Machine-learning estimates, not calculations

crystal; symmetry; system; method; remark; result
theta-Al2O3; C2/m; Li_Al-F_O complex; surrogate HSE06; -; binding energy (positive if they attract) (F_O(+1) + Li_Al(0) → F_O–Li_Al(+1)) 0.85 eV
ferroelectric orthorhombic HfO2; -; Ni_i-Sr_Hf complex; estimated HSE06; shallow levels aren't counted; transition level above valence band (+1/0) 1.63 eV
quartz (SiO2); P3221; H_i-Se_O complex; estimated HSE06; -; binding energy (positive if they attract) (Se_O(0) + H_i(-1) → Se_O–H_i(-1)) 0.56 eV
4H-SiC; -; vacancy-mediated Re diffusion on the C sublattice, 2+ charge state; ML-predicted HSE06; -; migration barrier 4.55 eV